These calculated values have been blurred a little, so none is exact

[approximate HSE06] monoclinic HfO₂ in P2₁/c, Ba_{Hf}–Al_{Hf} (remark: the host may rearrange around Al_Hf–Ba_Hf(0); the host may rearrange around Al_Hf–Ba_Hf(-1)): trap level E_t − E_v (0/1-) = 0.92 eV
[approximate HSE06] 4H-SiC, S_{C}–B_{C}: trap depth E_c − E_t (1+/0) = 0.11 eV
[approximate HSE06] wurtzite GaN in P63mc, Sn on Ga's site next to interstitial F (remark: F_i can rearrange into a lower defect): pairing energy for Fermi level at the valence band maximum (isolated defects minus complex) = -0.16 eV
[approximate r2SCAN] Si in Fd-3m, H migration by the interstitial mechanism, diamond-cubic, charge +1: 3D migration energy barrier E_m = 0.65 eV
[approximate HSE06] α-Al2O3 in R-3c, Mg on Al's site next to Y on Al's site: pairing energy for (Mg_{Al}-Y_{Al})•• formed from Mg_{Al}• + Y_{Al}• (isolated defects minus complex) = -0.21 eV
[approximate HSE06] rutile GeO₂, V_{O}–N_{O}: trap level E_t − E_v (2+/1+) = 1.34 eV
[approximate HSE06] HfZrO4 in Pc, Mg on Hf's site next to Sc on Hf's site, an ordered alloy (remark: the host may rearrange around Mg_Hf–Sc_Hf(0)): trap level E_t − E_v (0/1-) = 0.73 eV